formula & symmetry & functional & optical absorption per unit volume of a small spherical particle in water between 400 and 700 nm [μm²/μm³] \\
\hline
Ta₆SrSb & Cmmm, No. 65 & ML-r²SCAN & 14.2 \\
SbTe₂ & P3̄m1, No. 164 & ML-r²SCAN+rVV10 & 9.9 \\
ZnCr₃NiMo & Cmmm, No. 65 & ML-r²SCAN & 8.74 \\
ordered YGa₀.₅In₁.₅ & P6₃/mmc, No. 194 & ML-r²SCAN & 11.8 \\